Wherever a method is named below, the value is a machine-learned estimate of what it would give, not a calculation or measurement. Some random noise has been added.

Within ML-HSE06, the neutral binding energy (referenced to the two isolated neutral defects, positive if pairing is favoured) for a vacancy on the Ti sublattice as a nearest neighbour of the Be-on-Sr substitution in SrTiO3 comes to 2.03 eV.
For a defect pair in rhombohedral LaAlO3 with a vacant Al site next to a single Fe atom replacing La (remark: all defects neutral), we find the ML-HSE06 defect-defect binding energy to be 0.9 eV.
System: the Au(111)/KCl(001) (rock salt structure) interface with C at 11.1 atoms per nm² (remark: not checked against measurements); functional: ML-r2SCAN; relaxed work of separation: 0.2 J/m2.
System: the CAlV cluster in Ge (remark: all defects neutral); functional: ML-HSE06; overall binding energy: 0.8 eV.
The ML-HSE06 functional places the vacancy-dopant cluster binding energy (amount by which the neutral cluster lies below all its isolated neutral parts) for the TeSn3V complex in germanium at 4.05 eV.
Modelling the O_i defect as a nearest neighbour of one Al atom in place of a host Ge atom in germanium with ML-HSE06, one finds that the pair binding energy (energy of the isolated neutral defects minus that of the neutral pair) is about 1.1 eV.
For As substituting for Si at the buried interface of LaGe-covered Si(110) (remark: an idealized interface), ML-r2SCAN gives the interfacial segregation energy as about -1.5 eV.
This section concerns ZnO with the B_Zn substitutional defect sitting right next to Ag at a site normally held by Zn, whose pair binding energy (neutral charge states, negative if unbound) in ML-HSE06 is 2.5 eV.
[ML-r2SCAN] The interface segregation energy for the Sc_i defect at the interface that Si3Ge(001) forms with amorphous Y2Zr2O7 (remark: an idealized interface; a learned potential made the glass) is about -3.3 eV.
The ML-r2SCAN number for the best-site segregation energy of an interface between ZrRu and Ge(111) containing one Fe atom in an interstitial position (remark: an idealized interface) is -3.66 eV.
The entry for the first-neighbour pair formed by substitutional N on the Si site and a substitutional Cd atom in Si records the ML-HSE06 binding energy (drop in energy from two distant neutral defects to one neutral pair) as 2.32 eV.
System: an interface between ScSi and Si(111) containing the Ge_Si substitutional defect (remark: an idealized interface); functional: ML-r2SCAN; dopant segregation energy (positive if the dopant prefers the semiconductor interior to every interface site): 0.22 eV.
Entry for an interstitial Nb atom at the buried interface of NbGe2-covered Si(001) (remark: an idealized interface): ML-r2SCAN segregation energy (negative when the best interface site is more stable than a site inside the semiconductor) = -2.2 eV.
Result for the nearest-neighbour configuration of the P-on-O substitution and Bi on the O sublattice in bixbyite In2O3, ML-HSE06 level, neutral-pair binding energy: about 0.4 eV.
Checked the ML-HSE06 defect binding energy (pair and separate parts all uncharged, positive means bound) for the first-neighbour pair formed by interstitial Li and Cu substituting for Si in 4H-SiC and got about 3.2 eV.
The segregation energy obtained with ML-r2SCAN for a substitutional B atom at an interface site in the La (fcc)/Ge(110) stack (remark: an idealized interface) is about -0.29 eV.
ML-r2SCAN dopant segregation energy for the TiSi/Ge(111) heterointerface hosting substitutional B on the Ge site (remark: an idealized interface): -1.24 eV.
